# Properties predicted by machine learning for real and hypothetical materials (not simulated directly)

* PtAu2Bi4 (space group Cmmm), (001) surface: ML-r2SCAN work function φ 4.19 eV
* Ba3Te2O9 (space group P6_3/mmc, hexagonal), W(Te): ML-DD-RSH-CAM (remark: further charges may be stable) acceptor ionization energy (0/1-) 5.42 eV
* Ag2BaGeS4(001) [I-42m]/BeO(10-10) [P6_3mc] heterojunction: ML-r2SCAN+rVV10 with HSE06 band edges valence band lineup (Ag2BaGeS4 measured from BeO) 3.15 eV
* Tl2MgZrO6 (space group P2_1/c, monoclinic): ML-HSE06 estimated electronic band gap 2.54 eV
* VPd2Pt9 (space group P4/mmm): ML-r2SCAN bulk modulus B 252 GPa
* Gd2Hf4Zr2S2O13 (space group I4/mmm, tetragonal): ML-r2SCAN heat of formation -3.55 eV/atom
* HfMg4Ta4O16 (space group R-3m, rhombohedral), P(i): an ML model of the study of a defect (r2SCAN, against HSE06's band edges, with one trapped carrier's self-interaction removed) (remark: further charges may be stable) energy of formation of the defect with the Fermi energy at the gap centre, in the growth limit that favours it 0.52 eV
* Y2O3 (space group P-3m1), Ag on Y's site, in the growth that favours it most: ML-r2SCAN with HSE06 band edges (remark: further charges may be stable) defect formation enthalpy with the Fermi energy at midgap 0.79 eV